{"formula": "TlMg5Br11", "sg": "C2/m", "case": "diffusion of interstitial thallium, ion charge: 1, path: the easiest", "xc": "ML-r2SCAN+rVV10 on a learned potential's paths", "migration barrier [eV]": 0.46}
{"formula": "TiAl8C7", "sg": "R-3m", "case": "vacancy-mediated aluminum self-diffusion, path: the easiest", "xc": "ML-r2SCAN on a learned potential's paths", "migration barrier [eV]": 1.16}
{"formula": "Ba5Nb4O15", "sg": "P-3m1", "case": "Ba migration by the vacancy mechanism, charge: 2, path: the easiest", "xc": "ML-r2SCAN on a learned potential's paths", "migration barrier [eV]": 1.05}
{"formula": "FeAsPO7", "sg": "Cc", "case": "vacancy-mediated iron self-diffusion, ion charge: 3, path: the easiest", "xc": "ML-r2SCAN on a learned potential's paths", "migration barrier [eV]": 1.68}
{"formula": "La3Co3Bi", "sg": "P21/m", "case": "vacancy-mediated cobalt self-diffusion, path: the easiest", "xc": "ML-r2SCAN on a learned potential's paths", "migration barrier [eV]": 1.19}
{"formula": "scandium disilicide", "sg": "P6222", "case": "vacancy-mediated silicon self-diffusion, path: the easiest", "xc": "ML-r2SCAN on a learned potential's paths", "migration barrier [eV]": 0.31}
{"formula": "Mn3ZrO8", "sg": "P1", "case": "vacancy-mediated oxygen self-diffusion, ion charge: -2, path: the easiest", "xc": "ML-r2SCAN on a learned potential's paths", "migration barrier [eV]": 0.99}
{"formula": "Ba3MgZn2O6", "sg": "Fmmm", "case": "diffusion of interstitial magnesium, ion charge: 2, path: the easiest", "xc": "ML-r2SCAN on a learned potential's paths", "migration barrier [eV]": 0.80}
{"formula": "Ca2Zr7S16", "sg": "R-3", "case": "vacancy-mediated sulfur self-diffusion, ion charge: -2, path: the easiest", "xc": "ML-r2SCAN on a learned potential's paths", "migration barrier [eV]": 1.39}
{"formula": "indium fluoride", "sg": "R-3c", "case": "diffusion of interstitial fluorine, ion charge: -1, path: the easiest", "xc": "ML-r2SCAN on a learned potential's paths", "migration barrier [eV]": 0.39}
{"formula": "PbS", "sg": "Pnma", "case": "Pb migration by the vacancy mechanism, charge: 2, path: the easiest", "xc": "ML-HSE06 on a learned potential's paths", "migration barrier [eV]": 1.01}
{"formula": "PbPTe3", "sg": "R3m", "case": "diffusion of interstitial tellurium, path: the easiest", "xc": "ML-r2SCAN+rVV10 on a learned potential's paths", "migration barrier [eV]": 0.34}